Rough figures, taken from calculations and perturbed at random

compound, symmetry, case, theory, remark, result
4H-silicon carbide, P63mc, B-for-C substitution next to an O interstitial, approximate HSE06, -, binding energy (positive if they attract) (Fermi level at mid-gap) 1.08 eV
diamond-cubic Ge, Fd-3m, vacancy of Ge next to interstitial F, approximate HSE06, -, transition level above valence band (+1/0) 0.2 eV
gallium nitride, -, Sc-for-Ga substitution next to a H interstitial, approximate HSE06, -, binding energy (positive if they attract) (Fermi level at the conduction band's bottom) 0.45 eV
α-aluminum oxide, R-3c, N-for-O substitution next to an Al vacancy, approximate HSE06, N_O–v_Al(+1) can rearrange into a lower defect; N_O–v_Al can rearrange into a lower defect; v_Al can rearrange into a lower defect, binding energy (positive if they attract) (N_O(+1) + v_Al(0) → N_O–v_Al(+1)) 4.46 eV
rutile tin dioxide, P42/mnm, "diffusion of interstitial Cu, doubly positive, unpaired electrons: 1", approximate HSE06, -, migration barrier (along [0 0 1]) 0.21 eV
sinoite (disilicon dinitride oxide), -, F-for-O substitution next to an O vacancy, approximate HSE06, -, transition level above valence band (-1/-2) 6.47 eV
rock-salt tantalum carbide, Fm-3m, vacancy-mediated Cu diffusion on the Ta sublattice, approximate r2SCAN, -, migration barrier (in all three dimensions) 3.8 eV
α-quartz silica, P3221, B-for-Si substitution next to a P-for-Si substitution, approximate HSE06, -, binding energy (positive if they attract) (B_Si(0) + P_Si(+1) → B_Si–P_Si(+1)) 0.08 eV
monoclinic hafnia, -, In-for-Hf substitution next to a H interstitial, approximate HSE06, -, binding energy (positive if they attract) (Fermi level at the conduction band's bottom) -0.43 eV
WS2, P63/mmc, "F migration by the interstitial mechanism, bulk 2H, charge -1", approximate r2SCAN, "r2SCAN's barrier changed by -0.12 eV from the smaller supercell to the larger, so it may not be converged in the cell's size", migration barrier (within the (0 0 1) plane) 0.97 eV
β-Si3N4, P63/m, C on Si's site next to Mg on Si's site, approximate HSE06, -, binding energy (positive if they attract) (between neutral defects) 3.12 eV
cubic yttria, Ia-3, F-for-O substitution next to a Zr-for-Y substitution, approximate HSE06, -, transition level above valence band (0/-1) 5.09 eV
YF3, Pnma, "Cu migration by the interstitial mechanism, orthorhombic, charge +2, unpaired electrons: 1", approximate HSE06, -, migration barrier (along [0 1 0]) 1.75 eV
monoclinic gallium(III) oxide, -, F-for-O substitution next to a H interstitial, approximate HSE06, -, transition level above valence band (+2/0) 3.25 eV
hexagonal lanthana, P-3m1, "diffusion of interstitial Mn, doubly positive, unpaired electrons: 5", approximate r2SCAN, "The lowest form's or the saddle's largest moves, in the smaller cell and then in HSE06, add up to over 0.8 Å, so HSE06's value is less sure", migration barrier (within the (0 0 1) plane) 0.17 eV
magnesium oxide, -, Na-for-Mg substitution next to a Sc-for-Mg substitution, approximate HSE06, at or just beyond a band edge in HSE06, transition level above valence band (0/-1) 6.12 eV
silicon, -, substitutional Au impurity next to a substitutional In impurity, approximate HSE06, -, binding energy (positive if they attract) (Fermi level at mid-gap) 0.6 eV
zinc-blende AlAs, F-43m, Si on Al's site next to interstitial H, approximate HSE06, -, transition level above valence band (+2/0) 0.15 eV
ZnO, P63mc, "La migration by the interstitial mechanism, wurtzite, charge +3", approximate r2SCAN, "In r2SCAN a form with the displaced host atom further from the guest, or the host further rearranged, lies up to 0.5 eV below the lowest compact form", migration barrier (in all three dimensions) 1.13 eV
zircon-type ZrSiO4, -, La-for-Zr substitution next to an Y-for-Zr substitution, approximate HSE06, a lower state of La_Zr–Y_Zr(+1) may be missing, binding energy (positive if they attract) (La_Zr(+1) + Y_Zr(0) → La_Zr–Y_Zr(+1)) 0.6 eV
h-boron nitride, -, Al-for-B substitution next to a N antisite on the B site, approximate HSE06, some electrons of Al_B–N_B(-2) may be the host's own; the host may rearrange around Al_B–N_B(-2); some electrons of Al_B(-2) may be the host's own, binding energy (positive if they attract) (Al_B(-2) + N_B(0) → Al_B–N_B(-2)) 0.63 eV
aluminum nitride, -, B-for-Al substitution next to a Hf-for-Al substitution, approximate HSE06, -, binding energy (positive if they attract) (B_Al(0) + Hf_Al(-1) → B_Al–Hf_Al(-1)) 0.84 eV
ordered Hf0.5Zr0.5O2, Pc, "Ta-for-Hf substitution next to interstitial O, chemically ordered alloy", approximate HSE06, the host may rearrange around Ta_Hf–O_i(-3), binding energy (positive if they attract) (Ta_Hf(-1) + O_i(-2) → Ta_Hf–O_i(-3)) 0.24 eV
2H-molybdenum disulphide, -, Re-for-Mo substitution next to a H interstitial, approximate HSE06, the donor level of Re_Mo is probably too deep, binding energy (positive if they attract) (Re_Mo(0) + H_i(0) → Re_Mo–H_i(0)) 0.7 eV